Surrogate-model predictions

Pmmn Cu3Ge(100)/R-3c Ni3C(10-14) stack by ML-r²SCAN+rVV10 → interface separation energy 3.5 J/m^2
Ce(111)–TaN-terminated Ta2N(10−11) interface by ML-r²SCAN+rVV10 (remark: this method has passed no lab check, and failed one on pairs that react) → work of interfacial separation per unit area 3.08 J/m^2
P-3m1 Ag2BaS2(10-11)/F-43m BP(110) stack by ML-r²SCAN+rVV10 → interface separation energy 0.58 J/m^2
Fm-3m Ir(110)/I-42m Cu2WS4(001) stack by ML-r²SCAN+rVV10 (remark: this method failed a lab check: work of separation) → interface separation energy 1.97 J/m^2
Pd(001) on TiAl-ended Ti3AlC(111) (antiperovskite structure) by ML-r²SCAN+rVV10 (remark: this method has passed no lab check, and failed one on pairs that react) → work of interfacial separation per unit area 5.18 J/m^2
Pm-3m TbZn(100) on P4/mmm PdHg(101) by ML-r²SCAN+rVV10 → interface separation energy 2.78 J/m^2
P6_3/mmc Zr(0001)/R3c ZnSnO3(11-20) stack by ML-r²SCAN+rVV10 (remark: this method failed a lab check: work of separation) → interface separation energy 4.84 J/m^2
I4/mmm MoSi2(001)/Fm-3m AcH2(110) stack by ML-r²SCAN+rVV10 → interface separation energy 1.63 J/m^2